Machine-learning estimates for materials that may not exist (not calculations)

## FeI₂ bilayer
ML-r2SCAN+rVV10 results
remark: this method failed a lab check
reversible work of separation per unit interface area: 0.216 J/m²

## Sr₂Ca₇N₆ [C2/m]
ML-hybrid DFT (HSE06) results
predicted bandgap: 1.66 eV

## amorphous SiO₂-Al₂O₃-TiO₂ (molar ratio 79.5:17:3.5)
ML-hybrid DFT (HSE06) results
remark: a learned potential made the glass
predicted E_gap (incl. tail states): 4.97 eV

## NiLaO₃ [P6₃/mmc]
ML-DFT (r2SCAN) results
predicted bandgap: 0.00 eV

## In₂CuRh₃ [P3̄m1]
ML-DFT (r2SCAN) results
predicted bandgap: 0.00 eV

## Au₃Zr on top of amorphous SiO₂
ML-DFT (r2SCAN) results
remark: a learned potential made the glass; this method failed a lab check
effective work function of the metal on the dielectric: 4.29 eV

## Co₂Nb₄Sc₃Zr₃Te₂₂ [Amm2]
ML-r2SCAN+rVV10 results
predicted bandgap: 0.00 eV

## GaN(0001) contacted by PtSn
ML-r2SCAN with HSE06 band edges results
remark: this method failed a lab check
Schottky barrier to the conduction band: 1.12 eV

## bilayer TaSe3
ML-r2SCAN+rVV10 results
remark: this method failed a lab check
reversible work of separation per unit interface area: 0.381 J/m²

## Sc₄SbTe₃ [P6₃/mmc]
ML-r2SCAN+rVV10 results
ħω_p: 2.94 eV

## amorphous SnO₂-ZnO-Ga₂O₃-Al₂O₃ (molar ratio 49.4:35.6:12.1:2.9)
ML-r2SCAN+rVV10 results
remark: a learned potential made the glass
density (d): 5.98 g cm⁻³

## amorphous HfO₂-TiO₂-Ta₂O₅ (molar ratio 51.9:42.3:5.8)
ML-r2SCAN+rVV10 results
remark: a learned potential made the glass
Young's modulus: 131 GPa

## CdZnSe2 [I-42d], Ti on Se's site
ML-r2SCAN+rVV10 with HSE06 band edges results
remark: further charges may be stable
(0/-) defect level above the top of the valence band: 1.68 eV

## Zn₀.₆₈₇₅Mg₀.₃₁₂₅Se₀.₈₁₂₅Te₀.₁₈₇₅/Zn₀.₃₁₂₅Cd₀.₆₈₇₅S₀.₇₅Te₀.₂₅ heterojunction on a (001) InP substrate
ML-HSE06+SOC results
remark: this method failed a lab check
conduction band step from Zn₀.₆₈₇₅Mg₀.₃₁₂₅Se₀.₈₁₂₅Te₀.₁₈₇₅ to Zn₀.₃₁₂₅Cd₀.₆₈₇₅S₀.₇₅Te₀.₂₅: -0.58 eV

## TiBe₂SiN₄ [P2₁/c]
ML-HSE06 with spin-orbit coupling where it matters, over all directions results
me*: 1.21 m_0

## GaTlLiKF₆ [F4̄3m], (100)-oriented surface
ML-DFT (r2SCAN) results
ionisation energy: 6.61 eV

## Al₂MoTi₈ [C2/m], (001)-oriented surface
ML-DFT (r2SCAN) results
work function: 3.98 eV

## CrVO₃ [C2/m], (301̄)-oriented surface
ML-DFT (r2SCAN) results
surface formation energy: 1.53 J/m²

## BaZr0.75Ti0.25O3/Sr0.5Pb0.5Sn0.5Ti0.5O3 on Sr0.5Pb0.5Zr0.5Sn0.5O3(001)
an ML model of a dielectric-dependent hybrid+SOC results
remark: this method failed a lab check
valence band step from Sr₀.₅Pb₀.₅Sn₀.₅Ti₀.₅O₃ to BaZr₀.₇₅Ti₀.₂₅O₃: -0.80 eV

## Sr(BF4)F [P21/m], (001) surface
ML-DFT (r2SCAN) results
ionisation energy: 9.70 eV

## β-AlₓIn₁₋ₓGaO₃ (x = 0.5)/β-(AlₓGa₁₋ₓ)₂O₃ (x = 0.75) heterojunction on a (010) β-Al₀.₂₅In₀.₂₅Ga₁.₅O₃ substrate
an ML model of a dielectric-dependent hybrid+SOC results
remark: this method failed a lab check
valence band step from β-Al₁.₅Ga₀.₅O₃ to β-Al₀.₅In₀.₅GaO₃: 0.34 eV

## MgCaCs₂Sb₂ [P4̄m2], (111)-oriented surface
ML-DFT (r2SCAN) results
surface formation energy: 0.32 J/m²

## hexagonal Nb₄AlC₃(0001)/hexagonal AlN(101̄0) interface
ML-r2SCAN+rVV10 with HSE06 band edges results
remark: this method failed a lab check
Schottky barrier to the conduction band: 2.55 eV

## Ir in the Ti matrix (T = 900 K)
ML-DFT (r2SCAN) results
GB segregation free energy: -0.52 eV

## CrSnS bilayer
ML-r2SCAN+rVV10 results
remark: this method failed a lab check
reversible work of separation per unit interface area: 0.435 J/m²

## VMn₄Ti₂Zr₃As₄ [P2/m], (010)-oriented surface
ML-DFT (r2SCAN) results
surface formation energy: 1.65 J/m²

## β-LaGaO₃/β-AlₓIn₁₋ₓGaO₃ (x = 0.75) heterojunction on a (010) β-Al₀.₅Ga₁.₅O₃ substrate
an ML model of a dielectric-dependent hybrid+SOC results
remark: this method failed a lab check
conduction band step from β-LaGaO₃ to β-Al₀.₇₅In₀.₂₅GaO₃: -0.54 eV

## Bi2Te2RhSe [Imm2], (010) surface
ML-DFT (r2SCAN) results
adsorption energy E_ads of H at the r2SCAN level: 0.10 eV

## amorphous Fe₄₅Cu₃₀B₂₅
ML-DFT (r2SCAN) results
remark: a learned potential made the glass
density (d): 7.58 g cm⁻³

## ZnBrNO₆ [P2₁]
ML-r2SCAN+U results
formation energy per atom: -0.42 eV atom⁻¹

## amorphous In₀.₈₆Sn₀.₀₇Ga₀.₀₇O₁.₅₃₅
ML-r2SCAN+rVV10 results
remark: a learned potential made the glass
Young's modulus: 111 GPa

## RhGe₂B [Cm]
ML-DFT (r2SCAN) results
ħω_p: 3.29 eV